Output of a DFT surrogate for known or invented materials (not calculations).

According to ML-r2SCAN+rVV10, 69.4SiO₂–26.9CaO–3.6P₂O₅ glass (mol%) (remark: a learned potential made the glass) has a density of 2.5 g/cm³.

According to ML-r2SCAN, a (012)-oriented orthorhombic C₂Hf₃ surface [Fddd] has a work function of 3.4 eV.